{"compound": "MgZnSiO4", "space_group": "Pnma", "method": "ML-DFT-r2SCAN", "static dielectric constant κ": 8.7}
{"compound": "Si/Ge0.59375Si0.40625 heterojunction on a (110) GaAs substrate", "method": "ML-HSE06 + SOC", "remark": "this method failed a lab check", "conduction band discontinuity ΔE_c (positive if higher in Si0.40625Ge0.59375) [eV]": 0.36}